Ba2Ga5Rh2Au2 [Cm, monoclinic] / ML-r²SCAN / optical reflectivity R at 550 nm 52.1 %
In0.375Al0.0625Ga0.5625As/Ga0.125Al0.875Sb interface, (001) orientation, at the in-plane lattice constant of InAs0.875P0.125 / ML-HSE06 + spin-orbit coupling / estimated Eg(second layer) 1.31 eV
Pb(001) on TiO2(110) (rutile structure) / ML-r2SCAN+rVV10 (remark: this method failed a lab check) / angle of contact 47 deg
ordered CaTe0.25S0.75 [P2/c, monoclinic] / ML-r2SCAN+rVV10 and r2SCAN / hole Fröhlich parameter αh 1.65